Surrogate-model predictions (not first-principles results).

With ML-r2SCAN+rVV10, we obtain for a hexagonal TiB<sub>2</sub>(10-11)/trigonal TiSe<sub>2</sub>(0001) junction (remark: this method failed a lab check) a work of separation of 1.02 J/m².

With ML-r2SCAN+rVV10, we obtain for a rhombohedral Ca<sub>2</sub>AsI(10-14)/L21 Co<sub>2</sub>FeAl(110) junction (remark: this method failed a lab check) a work of separation of 1.41 J/m².

With ML-r2SCAN+rVV10, we obtain for a cubic SrMg(111)/rutile RuO<sub>2</sub>(101) junction (remark: this method failed a lab check) a work of separation of 3.30 J/m².

Calculations on a hexagonal TlInS<sub>2</sub>(0001)/α-W(110) junction with ML-r2SCAN+rVV10 (remark: this method failed a lab check) yield a work of separation of 1.30 J/m².